Compound	Symmetry	System	Functional	Remark	Result
non-crystalline SiTaSrOx (Si:Ta:Sr = 73:22:5)	-	-	an ML model of a learned potential	-	ρ 3.42 g/cm3
Cu6In5Al2La8	#143	(0001) facet	ML-DFT-r2SCAN	-	surface energy γ 0.97 J m⁻²
marcasite-type NiSb2 (010)/trigonal GaPO4 (10-12) interface	-	-	ML-r²SCAN+rVV10	this method failed a lab check	ideal work of separation 0.92 J m⁻²
Cmc21 WP2(021) on P63mc ZnO(11-20)	-	-	ML-r²SCAN+rVV10 with HSE06 band edges	this method failed a lab check	n-type Schottky barrier 0.02 eV
Mg4CdO5	P21/m	Mg and Cd on each other's sites, charge: 0	ML-r²SCAN+rVV10	-	ΔE for site exchange of a nearby atom pair -0.38 eV
AcCdIn	P63mc	(11-20) surface	ML-r²SCAN+rVV10	-	vacuum work function 3.63 eV
Ba5Bi6O18	P321	-	ML-DFT-r2SCAN	-	bulk modulus 112 GPa
β-Al1.25In0.25Ga0.5O3/β-Al0.75In0.25GaO3 heterojunction, (010) orientation, at the in-plane lattice constant of β-In0.25Ga1.75O3	-	-	an ML model of a dielectric-dependent hybrid + spin-orbit coupling	this method failed a lab check	valence band offset Ev(β-Al1.25In0.25Ga0.5O3) − Ev(β-Al0.75In0.25GaO3) -0.15 eV
In2AsP (110) with a TiSe overlayer	-	-	ML-DFT-r2SCAN	-	interfacial energy σ 0.66 J m⁻²
non-crystalline SiLiBOx (Si:Li:B = 80:12:8)	-	-	ML-r²SCAN+rVV10	a learned potential made the glass	energy of formation ΔEf -2.90 eV per atom
VN (100)/SnS2 monolayer	-	-	ML-r²SCAN+rVV10	-	work per unit area to rigidly separate the interface 0.86 J m⁻²
SrPtSiO5	C2/c	Br on O's site	ML-r²SCAN with HSE06 band edges	further charges may be stable	(0/-1) acceptor level above the valence band 1.95 eV
V2Si5	#127	(2 0 1) facet	ML-r²SCAN+rVV10	-	surface energy γ 2.05 J m⁻²
Fd-3m LiGa(111) on Fm-3m BaS(100)	-	-	ML-r²SCAN+rVV10	this method failed a lab check	ideal work of separation 0.62 J m⁻²
NbMn3CaSr2O8	#2	-	ML-r²SCAN+U	without LO-TO splitting	highest phonon wavenumber at q = 0 (without LO–TO splitting) 679 cm⁻¹
SnZnCuLiS4	#82	-	ML-r²SCAN+rVV10	-	bulk modulus 61 GPa
MgAgSb (magnesium silver antimonide)	#120	-	ML-DFT-r2SCAN	-	optical dielectric constant 21.5
non-crystalline As–Sb–Te–Se (14 at.% As, 9 at.% Sb, 65 at.% Te and 12 at.% Se)	-	-	ML-r²SCAN+D3	a learned potential made the glass	predicted bandgap energy with band tails omitted 0.95 eV
amorphous Nb32Si23Se45	-	-	ML-r²SCAN with HSE06's shift	a learned potential made the glass; this method failed a lab check	predicted optical band gap Eg from the Tauc plot 1.93 eV
Y8GeSb5	#82	-	ML-r²SCAN+rVV10	-	heat of formation -1.18 eV per atom
Al3Rh	#204	(1 0 0) facet	ML-DFT-r2SCAN	-	C adsorption energy (r2SCAN) 2.79 eV
Ni2MnZr2	#65	-	ML-DFT-r2SCAN	-	predicted VBM–CBM gap 0.00 eV
I41/a NbO2(121) on Pnma LaYO3(001)	-	-	ML-r²SCAN+rVV10	this method failed a lab check	ideal work of separation 2.07 J m⁻²
P4132 Ta3Al2C(110) on I4/mmm Ba4Sb2O(001)	-	-	ML-r²SCAN+rVV10 with HSE06 band edges	this method failed a lab check	n-type Schottky barrier 0.16 eV
non-crystalline ZrLaOx (Zr:La = 92:8)	-	-	ML-r²SCAN with HSE06's shift	a learned potential made the glass; this method failed a lab check	predicted optical band gap Eg from the Tauc plot 5.10 eV
Zr2Te	#194	(0001) facet	ML-DFT-r2SCAN	-	surface energy γ 1.12 J m⁻²
Nb2AgSe2S4	#148	-	ML-DFT-HSE06	-	predicted VBM–CBM gap 0.00 eV
FeRu5	Cmmm	(131) surface	ML-DFT-r2SCAN	-	vacuum work function 4.95 eV
BaGa	P63/mmc	-	ML-DFT-r2SCAN	-	electron-phonon resistivity at 300 K 84 uOhm cm
amorphous As53Al47 oxynitride with 24% N	-	-	an ML model of a learned potential	-	ρ 3.67 g/cm3
BiLuO4	#88	Lu/Bi site exchange, charge: 0	ML-DFT-r2SCAN	-	ΔE for site exchange of a nearby atom pair 1.75 eV
Ba0.5Pb0.5Hf0.25Sn0.75O3/Ba0.5Sr0.5HfO3 heterojunction, (001) orientation, at the in-plane lattice constant of Sr0.5Pb0.5ZrO3	-	-	an ML model of a dielectric-dependent hybrid + spin-orbit coupling	this method failed a lab check	conduction band offset Ec(Ba0.5Sr0.5HfO3) − Ec(Ba0.5Pb0.5Hf0.25Sn0.75O3) 1.38 eV